Surrogate-model predictions

Calculations on a vanadium atom occupying a carbon lattice site paired with a carbon antisite on the silicon site in 4H-SiC with ML-predicted HSE06 (remark: shallow levels aren't counted) yield an E(+2/+1) - E_VBM of 0.54 eV.
With ML-estimated r2SCAN, we obtain for interstitially diffusing Sc in the +1 charge state in bixbyite Y2O3 a rate-limiting migration barrier of 1.65 eV.
With ML-estimated HSE06, we obtain for Mo on Ga's site next to Si on Ga's site in wurtzite GaN in P63mc (remark: shallow levels aren't counted) a ε(+3/+2) − E_V of 1.06 eV.
With ML-HSE06, we obtain for the Hf monovacancy in the first coordination shell of the Y-on-Hf substitution in HfO2 in Pca21 an energy gain upon Y_Hf(-1) + v_Hf(0) → Y_Hf–v_Hf(-1) of 0.37 eV.
Calculations on a complex of Zn at a site normally held by Zr and the Mg-on-Zr substitution at nearest-neighbour separation in HfZrO4 in Pc (an ordered alloy) with ML-HSE06 yield a binding energy in the neutral charge state of 1.42 eV.
Calculations on mobile interstitial Se [+4] in bixbyite In2O3 with surrogate r2SCAN yield a rate-limiting migration barrier of 1.63 eV.
Calculations on the As_O substitutional defect in the first coordination shell of a single H interstitial in zircon, ZrSiO4 with surrogate HSE06 yield an association energy for As_O(-1) + H_i(+1) → As_O–H_i(0) of 1.36 eV.
With ML-predicted HSE06, we obtain for Si substituting for P paired with substitutional La on the In site at nearest-neighbour distance in zinc-blende InP in F-43m an equilibrium binding energy at the conduction band's bottom of -0.11 eV.
With ML-r2SCAN, we obtain for Te on O moving with a neighbouring V_O [+2] in quartz-type GeO2 a migration barrier of 3.09 eV.
With ML-predicted HSE06, we obtain for Hf on Sn's site next to interstitial H in alpha-SnO in P4/nmm a binding energy of the neutral pair of 0.15 eV.
Calculations on F on As's site next to Zr on B's site in zinc-blende BAs with estimated HSE06 yield a binding energy evaluated at the valence band's top of 0.6 eV.
Calculations on the Mn_Zn-V_Se complex in zinc-blende ZnSe with estimated HSE06 yield a pair binding energy at total charge +2 of 0.31 eV.